YAgSnSb (space group P4/nmm), (104) surface by ML-r²SCAN → work function 4.18 eV
monoclinic Rb8Co3O8 (space group C2/m) by ML-r2SCAN+U → hole mass 26.1 m_e